Estimated by a model fitted to DFT

ferroelectric orthorhombic HfO2, W_Hf-Fe_i complex by ML-predicted HSE06 (remark: shallow levels aren't counted) → position of the +2/+1 level above the VBM 3.24 eV